Estimated by a model fitted to DFT

According to estimated HSE06 hybrid DFT, a Fe atom occupying an In lattice site neighboring a Zr atom occupying an In lattice site in bixbyite In2O3 (remark: shallow levels aren't counted) has a (+2/+1) defect level below the bottom of the conduction band of 2.35 eV. At the ML-HSE06 hybrid DFT level, an interstitial Be atom neighboring an interstitial Co atom in zinc-blende GaAs shows a pairing energy for (Be_i-Co_i)^••• formed from Be_i^•• + Co_i^• (> 0 is attractive) of -0.58 eV. According to ML-estimated HSE06 hybrid DFT, a monovacancy neighboring an interstitial C atom in Si-I (remark: shallow levels aren't counted) has an acceptor ionization energy (0/-1) of 0.93 eV. According to ML-estimated r2SCAN meta-GGA, interstitial vanadium diffusion in 4H-SiC (q = -1) has a migration barrier of 2.74 eV. At the ML-estimated HSE06 hybrid DFT level, a Na atom occupying a Zr lattice site neighboring a Se atom occupying an O lattice site in monoclinic ZrO2 in No. 14 (remark: shallow levels aren't counted) shows a (+3/+1) defect level above the top of the valence band of 1.08 eV. At the ML-estimated HSE06 hybrid DFT level, K on Hf's site next to Sr on Hf's site in HfSiO4 in I41/amd shows a pairing energy for (K_Hf-Sr_Hf)′ formed from K_Hf′ + Sr_Hf^× (> 0 is attractive) of 1.14 eV. According to ML-predicted HSE06 hybrid DFT, Ta on Hf's site next to W on Hf's site in HfZrO4 in Pc (an ordered alloy) has a pairing energy for neutral pair from neutral constituents (> 0 is attractive) of 0.22 eV. According to ML-predicted HSE06 hybrid DFT, an As atom occupying an O lattice site neighboring interstitial O in β-Ga2O3 has a pairing energy for (As_O-O_i)′′′ formed from As_O′ + O_i′′ (> 0 is attractive) of -0.16 eV. At the ML-predicted HSE06 hybrid DFT level, P on Zn's site next to a vacancy of S in zinc-blende ZnS in F-43m shows a pairing energy for (P_Zn-Vac_S)^••• formed from P_Zn^• + Vac_S^•• (> 0 is attractive) of -0.7 eV. According to ML-HSE06 hybrid DFT, a Zr atom occupying a Zn lattice site neighboring a Zr atom occupying a Zn lattice site in wurtzite ZnO has a pairing energy for (Zr_Zn-Zr_Zn)^•• formed from Zr_Zn^•• + Zr_Zn^•• + 2 e⁻ (> 0 is attractive) of -0.75 eV. At the ML-estimated HSE06 hybrid DFT level, Be on Si's site next to Ga on Si's site in α-quartz SiO2 in P3221 shows a pairing energy for (Be_Si-Ga_Si)^• formed from Be_Si^• + Ga_Si^× (> 0 is attractive) of 1.42 eV. According to surrogate HSE06 hybrid DFT, a Ba atom occupying a Cu lattice site neighboring an interstitial vanadium atom in cuprite Cu2O has a pairing energy for neutral pair from neutral constituents (> 0 is attractive) of 0.84 eV. According to ML-estimated HSE06 hybrid DFT, a Lu atom occupying a Hf lattice site neighboring a Hf vacancy defect in baddeleyite-type HfO2 has a pairing energy for (Lu_Hf-Vac_Hf)^× formed from Lu_Hf′ + Vac_Hf^• (> 0 is attractive) of 0.6 eV. At the ML-HSE06 hybrid DFT level, Br on O's site next to interstitial N in alpha-Al2O3 in R-3c (remark: shallow levels aren't counted) shows a (+3/+2) defect level above the top of the valence band of 1.09 eV. According to ML-r2SCAN meta-GGA, N migration by the vacancy mechanism in GeO2 in P42/mnm (rutile, on O's site, paired with a vacancy of O, charge +3) has a migration barrier of 2.07 eV. According to surrogate r2SCAN meta-GGA, Al-vacancy-assisted migration of Al-site Ga in zinc-blende AlAs (q = -3) has a migration barrier of 1.93 eV. At the ML-HSE06 hybrid DFT level, C on Ga's site next to interstitial Ni in CuAu-I ordered InGaAs2 in P-4m2 (an ordered alloy) shows a pairing energy for (C_Ga-Ni_i)^• formed from C_Ga^• + Ni_i^× (> 0 is attractive) of 0.31 eV. At the estimated HSE06 hybrid DFT level, interstitial Pt diffusion in zinc-blende CdTe (q = 0) shows a migration barrier of 0.7 eV. At the ML-predicted r2SCAN meta-GGA level, interstitial Ga diffusion in garnet Y3Al5O12 (q = +1) shows a migration barrier of 0.73 eV. According to ML-estimated HSE06 hybrid DFT, an Ag atom occupying a Ti lattice site neighboring a Hf atom occupying a Ti lattice site in tetragonal SrTiO3 has a pairing energy for (Ag_Ti-Hf_Ti)′ formed from Ag_Ti′ + Hf_Ti^× (> 0 is attractive) of -0.03 eV. According to surrogate HSE06 hybrid DFT, interstitial S diffusion in β-Si3N4 (q = +1) has a migration barrier of 0.7 eV. At the ML-estimated r2SCAN meta-GGA level, interstitial Cl diffusion in bixbyite Y2O3 (q = +1) shows a migration barrier of 1.68 eV. At the ML-HSE06 hybrid DFT level, Li on Al's site next to interstitial O in wurtzite AlN in P63mc (remark: shallow levels aren't counted) shows a donor ionization energy (+1/0) of 5 eV. According to estimated HSE06 hybrid DFT, a P atom occupying a Si lattice site neighboring a Sc atom occupying a Si lattice site in Si2N2O in No. 36 has a pairing energy for p-type limit, EF = Ev (> 0 is attractive) of 0.51 eV.